Predictions of a model fitted to DFT for known or invented materials.

## BaZn2S3 (Pnma)
ML-DFT-r2SCAN results
ion-clamped dielectric constant (r²SCAN): 5.4

## Ag2CaSiF8 (P2/m, #10)
ML-r2SCAN and HSE06 results
high-frequency relative permittivity: 2.2